# ML estimates for possibly hypothetical materials (not calculations)

As1 Cs4 Rb2 Sb1 in P-6m2 was studied in ML-r2SCAN+rVV10, where its estimated least direct gap with spin-orbit coupling equals 0.34 eV.
Ca1 Cu1 In2 in R3m was studied in ML-r2SCAN, where its interband ε2 (1.5 eV) equals 24.5.